Machine-learning estimates for real and hypothetical materials (not calculations).

Compound  Functional  Shortest interatomic distance across the interface [angstrom]
Fm-3m K2S(111) on P42/mnm FeGa3(111)  ML-r²SCAN+rVV10  2.4
P-62m TaN(10-10) on Pnma Sr2Si(001)  ML-r²SCAN+rVV10  2.4